According to ML-r2SCAN+rVV10, ordered Mg₀.₂Cd₀.₈Se (P3m1) has an energy separation between the two lowest conduction bands of 0.90 eV. At the ML-r2SCAN+U level, Cr(AsF₄)F (C2/c) shows a phonon free energy at 1000 K of -311 meV per atom. At the ML-r2SCAN+rVV10 level, CsK₂CdGeSbH₄ (P4/nbm) shows a mh* along c of 1.96 m0. According to ML-DFT-r2SCAN, MnAlSi (I4mm) (300 K) has a LTC along the c-axis of 32.0 W m-1 K-1.